{"compound": "Nb₃ScZr₅Sb₃", "space_group": "P2/m", "system": "neutral Zr monovacancy, Zr-rich", "method": "ML-r2SCAN meta-GGA", "formation energy [eV]": 1.84}
{"compound": "ZnPdRhFe", "space_group": "F4̄3m", "system": "Rh and Zn on each other's sites, charge: 0", "method": "ML-r2SCAN meta-GGA", "formation energy of a close antisite pair [eV]": 0.61}
{"compound": "Pt2V8O7", "space_group": "P4/mmm", "method": "ML-r2SCAN meta-GGA", "shear modulus G [GPa]": 105}
{"compound": "Ru₉Fe₂Si₅", "space_group": "P2/m", "method": "ML-r2SCAN meta-GGA", "estimated energy band gap [eV]": 0.00}
{"compound": "C", "space_group": "P6₃/mmc", "system": "dilute B on a lattice site", "method": "ML-r2SCAN+rVV10", "solution enthalpy referenced to the pure solute element [eV]": 1.04}
{"compound": "Al0.125Ga0.875Sb/AlAs0.1875Sb0.8125 on In0.625Al0.375As(001)", "method": "ML-HSE06+SOC", "remark": "this method failed a lab check", "valence-band edge of Al₀.₁₂₅Ga₀.₈₇₅Sb above that of AlAs₀.₁₈₇₅Sb₀.₈₁₂₅ [eV]": 0.55}
{"compound": "(101̄0)-oriented Ti₄SiN₃ surface", "space_group": "P6₃/mmc", "method": "ML-r2SCAN meta-GGA", "electron work function [eV]": 3.18}
{"compound": "Al0.125Ga0.875Sb/In0.25Al0.75As on Si0.375Ge0.625(001)", "method": "ML-HSE06+SOC", "remark": "this method failed a lab check", "conduction-band edge of In₀.₂₅Al₀.₇₅As above that of Al₀.₁₂₅Ga₀.₈₇₅Sb [eV]": 0.00}
{"compound": "trigonal CaZn₂P₂(0001)/orthorhombic LaGaO₃(001) interface", "method": "ML-r2SCAN+rVV10 with HSE06 band edges", "valence-band edge of CaZn₂P₂ above that of LaGaO₃ [eV]": 3.48}
{"compound": "R-3m Bi(01-12) on P-3m1 Ho2O2Se(0001)", "method": "ML-r2SCAN+rVV10 with HSE06 band edges", "remark": "this method failed a lab check; 4f levels left out", "Schottky barrier Φ_n [eV]": 1.87}
{"compound": "amorphous 37Al₂O₃·31.5ZrO₂·31.5HfO₂", "method": "ML-r2SCAN+rVV10", "remark": "a learned potential made the glass", "ΔE_form [eV per atom]": -3.45}
{"compound": "stack with a mixed oxide of gallium (75%) and strontium (25%) between amorphous SiO₂ and amorphous HfO₂", "method": "ML-r2SCAN meta-GGA", "remark": "a learned potential made the glass; this method failed a lab check; the HfO2 is largely crystalline", "ΔV_th [V]": -0.316}
{"compound": "amorphous Ga₁₁As₂₅Sb₉Te₅₅", "method": "ML-r2SCAN+D3", "remark": "a learned potential made the glass", "energy of formation per atom [eV per atom]": -0.02}
{"compound": "Mg₃Rb₄H₁₀", "space_group": "Cmce", "system": "Cu replacing Mg", "method": "ML-DD-RSH-CAM", "remark": "further charges may be stable", "(0/-1) acceptor level above the valence band [eV]": 3.95}
{"compound": "ZnV₂B", "space_group": "P3̄m1", "method": "ML-r2SCAN meta-GGA", "intrinsic resistivity at 300 K [μΩ·cm]": 27.5}
{"compound": "amorphous Hf₀.₈₈P₀.₁₂O₀.₉₀₄N₀.₇₇", "method": "ML-r2SCAN with HSE06's shift", "remark": "a learned potential made the glass; this method failed a lab check", "estimated optical band gap E_g from the Tauc plot [eV]": 3.43}
{"compound": "Ga₆Ge₅Bi₄", "space_group": "P6₃/mmc", "method": "ML-r2SCAN meta-GGA", "estimated energy band gap [eV]": 0.00}
{"compound": "(010)-oriented RhSn₂TiSr₄O₁₃ surface", "space_group": "Cm", "method": "ML-r2SCAN meta-GGA", "ionization energy [eV]": 6.03}
{"compound": "monolayer PtTe₂ supported on TaSe₂", "method": "ML-r2SCAN+rVV10", "work of adhesion W_adh for rigid separation [J/m^2]": 0.34}
{"compound": "monolayer SnO supported on Ti₃C₂Cl₂", "method": "ML-r2SCAN+rVV10 with HSE06 band edges", "remark": "this method failed a lab check", "Schottky barrier Φ_n [eV]": 2.50}
{"compound": "bilayer MoNCl₃", "method": "ML-r2SCAN+rVV10", "remark": "this method failed a lab check", "interfacial work of separation [J/m^2]": 0.161}
{"compound": "TlBiS₃", "space_group": "Ama2", "method": "ML-r2SCAN and r2SCAN+rVV10", "electronic contribution to the dielectric constant": 9.8}
{"compound": "(101̄)-oriented CuScS₂ surface", "space_group": "P2₁/c", "method": "ML-r2SCAN meta-GGA", "ionization energy [eV]": 5.26}
{"compound": "cubic InP(110)/rhombohedral Bi₂GeTe₄(0001) interface", "method": "ML-r2SCAN+rVV10 with HSE06 band edges", "valence-band edge of InP above that of Bi₂GeTe₄ [eV]": -0.09}
{"compound": "amorphous Si97Ta3 oxide", "method": "ML-r2SCAN with HSE06's shift", "remark": "a learned potential made the glass; this method failed a lab check", "estimated optical band gap E_g from the Tauc plot [eV]": 6.88}
{"compound": "(100)-oriented CrCu₂RbS₄ surface", "space_group": "Ama2", "method": "ML-r2SCAN meta-GGA", "surface energy σ [J/m^2]": 0.22}
{"compound": "Ti₃Pt₅–Si(110) interface", "method": "ML-r2SCAN meta-GGA", "interface energy [J/m^2]": 0.28}
{"compound": "Al₀.₂₅Ga₀.₇₅N/In₀.₁₈₇₅Al₀.₈₁₂₅N heterojunction on GaN(101̄0)", "method": "ML-HSE06+SOC", "remark": "this method failed a lab check", "valence-band edge of Al₀.₂₅Ga₀.₇₅N above that of In₀.₁₈₇₅Al₀.₈₁₂₅N [eV]": 0.15}
{"compound": "amorphous (La₂O₃)₀.₇₆(B₂O₃)₀.₂₁(Al₂O₃)₀.₀₃", "method": "ML-r2SCAN with HSE06's shift", "remark": "a learned potential made the glass; this method failed a lab check", "estimated optical band gap E_g from the Tauc plot [eV]": 5.26}
{"compound": "cubic ZrRh₃(110)/orthorhombic MoO₃(100)", "method": "ML-r2SCAN+rVV10 with HSE06 band edges", "remark": "this method failed a lab check", "Schottky barrier Φ_n [eV]": 0.22}
{"compound": "C14H13NO7", "space_group": "P21", "system": "(012) surface", "method": "ML-r2SCAN+rVV10", "surface energy σ [J/m^2]": 0.17}
{"compound": "GeO2", "space_group": "P3221", "system": "interstitial O", "method": "ML-HSE06 hybrid DFT", "remark": "further charges may be stable", "(0/-1) acceptor level above the valence band [eV]": 3.66}